Learned estimates of DFT results for real and hypothetical materials (not first-principles results)

ML-r2SCAN+rVV10 gives Na (110) bonded to ilmenite-structured MgTiO3 (0001) (remark: this method failed a lab check) a work of separation (WoS) of 1.1 J/m².
ML-r2SCAN+rVV10 gives Ga(010) on YAlO3(010) (orthorhombic perovskite structure) (remark: this method failed a lab check) a work of separation (WoS) of 1.8 J/m².
ML-r2SCAN+rVV10 gives Ni(111) on Si-ended Ti3SiC2(0001) (312 MAX structure) (remark: this method failed a lab check) a work of separation (WoS) of 4.4 J/m².
ML-r2SCAN+rVV10 predicts that Nb(110) on C(0001) (graphite structure) (remark: this method failed a lab check) has a work of separation (WoS) of 1.4 J/m².